According to ML-r2SCAN+rVV10, Ca₆Dy₄As₆S₃ in C2/m has a shear modulus of 47.0 GPa.

According to ML-r2SCAN, Ba14Zn7NiAg7Au10 in P21/m has a shear modulus of 12.5 GPa.

According to ML-r2SCAN, AlVW₂O₁₀ in P4̄ has a shear modulus of 37.3 GPa.

According to ML-r2SCAN, Zn2InGa3 in C2/m has a shear modulus of 16.7 GPa.

At the ML-r2SCAN+rVV10 level, YNiTe4 in P4/mcc shows a shear modulus of 24.3 GPa.

According to ML-r2SCAN, Hf4MoN4 in I4/m has a shear modulus of 160 GPa.

According to ML-r2SCAN+rVV10, NaMg7Zr4Zn6 in Pmma has a shear modulus of 37.1 GPa.

At the ML-r2SCAN+rVV10 level, Sr2Zr12Al4N7 in P1 shows a shear modulus of 82 GPa.